| Crystal | Method | Remark | Hole barrier from the first layer into the second [eV] |
|---|---|---|---|
| In0.4375Ga0.5625As/In0.625Al0.125Ga0.25As0.0625P0.9375 on GaSb(001) | ML-HSE06 + spin-orbit coupling | this method failed a lab check | 0.31 |
| Ga0.8125In0.1875N/Ga0.125Al0.875N, coherently strained to (10−10)-oriented In0.14Al0.86N | ML-HSE06 + spin-orbit coupling | this method failed a lab check | 0.95 |
| In0.375Al0.5625Ga0.0625N/Al0.3125Ga0.6875N on GaN(0001) | ML-HSE06 + spin-orbit coupling | this method failed a lab check | 0.33 |
| Ga0.8125Al0.1875N/Al0.8125In0.1875N, coherently strained to (10−10)-oriented AlN | ML-HSE06 + spin-orbit coupling | this method failed a lab check | 0.18 |
| Mg0.4375Zn0.5625Se/Hg0.0625Cd0.5625Mg0.375Se, coherently strained to (110)-oriented AlP0.125Sb0.875 | ML-HSE06 + spin-orbit coupling | this method failed a lab check | 0.02 |
| Si0.125Ge0.875/In0.125Al0.875As on Si0.5Ge0.5(001) | ML-HSE06 + spin-orbit coupling | this method failed a lab check | 0.94 |
| MgS0.25Se0.625Te0.125/Al0.8125Ga0.1875As0.375Sb0.625, coherently strained to (110)-oriented In0.625Al0.375As | ML-HSE06 + spin-orbit coupling | this method failed a lab check | -1.88 |
| Si/AlAs0.4375P0.5Sb0.0625, coherently strained to (110)-oriented Si0.5Ge0.5 | ML-HSE06 + spin-orbit coupling | this method failed a lab check | 0.33 |
| Ga0.1875Al0.8125As/Si0.8125Ge0.0625Sn0.125, coherently strained to (110)-oriented Si0.8125Ge0.1875 | ML-HSE06 + spin-orbit coupling | this method failed a lab check | -0.57 |
| Ga0.8125Al0.1875Sb/AlSb0.8125As0.1875, coherently strained to (001)-oriented InSb | ML-HSE06 + spin-orbit coupling | this method failed a lab check | 0.35 |
| Ga0.875In0.125As/Al0.9375Ga0.0625As0.875P0.125, coherently strained to (001)-oriented In0.3125Ga0.6875As | ML-HSE06 + spin-orbit coupling | this method failed a lab check | 0.52 |
| Ga0.75In0.25Sb/InP, coherently strained to (001)-oriented In0.9375Al0.0625P | ML-HSE06 + spin-orbit coupling | this method failed a lab check | 1.41 |
| Ga0.8125Al0.1875N/ZnO, coherently strained to (10−10)-oriented GaN | ML-HSE06 + spin-orbit coupling | this method failed a lab check | -0.18 |
| ZnTe0.9375S0.0625/GaSb0.375As0.625, coherently strained to (001)-oriented CdSe | ML-HSE06 + spin-orbit coupling | this method failed a lab check | -0.57 |
| Zn0.375Mg0.625Se0.625Te0.375/Ge0.96875Si0.03125, coherently strained to (001)-oriented GaAs | ML-HSE06 + spin-orbit coupling | this method failed a lab check | -1.22 |
| InP0.625As0.375/Zn0.625Cd0.3125Mg0.0625Se, coherently strained to (001)-oriented GaAs | ML-HSE06 + spin-orbit coupling | this method failed a lab check | 0.79 |
| Al0.25Ga0.75Sb/In0.375Ga0.625As on InP(001) | ML-HSE06 + spin-orbit coupling | this method failed a lab check | 0.69 |
| InAs/In0.125Ga0.875Sb on In0.8125Al0.1875Sb(001) | ML-HSE06 + spin-orbit coupling | this method failed a lab check | -0.40 |
| AlP0.0625As0.9375/ZnSe0.75S0.25, coherently strained to (001)-oriented In0.5Ga0.5P | ML-HSE06 + spin-orbit coupling | this method failed a lab check | 0.51 |
| Al0.5625In0.4375As/Al0.6875Ga0.3125As0.5625Sb0.4375, coherently strained to (001)-oriented InP | ML-HSE06 + spin-orbit coupling | this method failed a lab check | -0.37 |
| MgTe0.75Se0.25/In0.8125Al0.125Ga0.0625As, coherently strained to (001)-oriented InP | ML-HSE06 + spin-orbit coupling | this method failed a lab check | -0.61 |
| AlP0.125As0.875/GaP0.5625As0.4375, coherently strained to (001)-oriented GaAs | ML-HSE06 + spin-orbit coupling | this method failed a lab check | -0.48 |
| In0.75Ga0.25As0.8125Sb0.1875/In0.1875Al0.8125As0.125Sb0.875, coherently strained to (001)-oriented GaAs | ML-HSE06 + spin-orbit coupling | this method failed a lab check | -0.22 |
| In0.1875Al0.3125Ga0.5N/Al0.875Ga0.125N on ZnO(0001) | ML-HSE06 + spin-orbit coupling | this method failed a lab check | 0.31 |
| InAs/Ga0.875In0.125P, coherently strained to (001)-oriented In0.75Al0.25As | ML-HSE06 + spin-orbit coupling | this method failed a lab check | 0.08 |
| Ga0.5In0.5P/In0.75Al0.25As0.8125P0.1875, coherently strained to (001)-oriented In0.25Ga0.75As | ML-HSE06 + spin-orbit coupling | this method failed a lab check | -0.33 |
| Ga0.5In0.5As/Ga0.75In0.25As, coherently strained to (001)-oriented In0.625Al0.375As | ML-HSE06 + spin-orbit coupling | this method failed a lab check | -0.10 |
| Al0.6875Ga0.3125P0.375Sb0.625/AlP on InP(110) | ML-HSE06 + spin-orbit coupling | this method failed a lab check | 0.82 |
| Zn0.3125Cd0.5Mg0.1875Se/In0.75Al0.25P on GaSb(110) | ML-HSE06 + spin-orbit coupling | this method failed a lab check | -0.61 |
| In0.5625Al0.1875Ga0.25As/Al0.75Ga0.25As0.375P0.625 on GaAs(001) | ML-HSE06 + spin-orbit coupling | this method failed a lab check | 0.70 |
| Ga0.6875In0.3125Sb/In0.3125Al0.25Ga0.4375As0.75Sb0.25, coherently strained to (001)-oriented AlSb | ML-HSE06 + spin-orbit coupling | this method failed a lab check | 0.35 |
| AlSb0.125As0.875/Hg0.5Zn0.5S0.3125Se0.6875, coherently strained to (110)-oriented ZnSe | ML-HSE06 + spin-orbit coupling | this method failed a lab check | 0.35 |